Neural-network predictions (not calculations):

With ML-r²SCAN, we obtain for dilute-limit Sr incorporation in A15 Mo a ΔH_sol (elemental solute reference) of 5.08 eV.